Machine-learning estimates, not calculations

## silicon, Pt at a Si site next to a N_i interstitial
ML-HSE06 results
remark: shallow levels aren't counted
transition level above valence band (0/-1): 0.69 eV

## ZrO2 in P42/nmc, diffusing He interstitials, q = 0, tetragonal
ML-estimated HSE06 results
diffusion barrier: 1.23 eV

## molybdenite (MoS2) in P63/mmc, first-neighbour pair formed by F on the S sublattice and Zr occupying one Mo site
estimated HSE06 results
binding energy when E_F lies at the valence band's top: 1.56 eV

## crystalline InGaZnO4, with Ga and Zn ordered in rows, nearest-neighbor pair of Si in place of one Ga atom and substitutional Ge on the Ga sublattice
surrogate HSE06 results
binding energy of the complex formed via Ge_Ga(+1) + Si_Ga(+1) → Ge_Ga–Si_Ga(+2): -0.3 eV

## wurtzite AlN, S_N bound to a nearest-neighbour N vacancy carrying total charge -2
ML-predicted HSE06 results
migration barrier: 4.98 eV

## rhombohedral LaAlO3, nearest-neighbour pair of an empty La lattice site and interstitial Mn
ML-predicted HSE06 results
remark: shallow levels aren't counted
+3/+2 level relative to the VBM: 0.1 eV

## rock-salt MgO, Sr on Mg's site next to interstitial O
ML-predicted HSE06 results
remark: shallow levels aren't counted
+1/0 level relative to the VBM: 0.74 eV

## wurtzite GaN, I on N's site next to interstitial H
ML-estimated HSE06 results
neutral complex dissociation energy: 1.9 eV

## h-BN in P63/mmc, complex of selenium at a nitrogen site and an extra, interstitial hydrogen atom
ML-predicted HSE06 results
complex binding energy with E_F at the valence band's top: -0.97 eV

## SiC in F-43m, vacancy-assisted Zn on C sites (with V_C) in charge state +2, 3C
ML-HSE06 results
rate-limiting migration barrier: 5.21 eV

## α-quartz SiO2, empty O lattice site immediately neighbouring the C_i defect
ML-HSE06 results
remark: shallow levels aren't counted
-1/-2 thermodynamic level below the CBM: 0.98 eV

## rutile (TiO2), complex of C substituting for O and Mg at a Ti site
estimated HSE06 results
energy lowering upon pairing, C_O(-1) + Mg_Ti(-2) → C_O–Mg_Ti(-3): -0.33 eV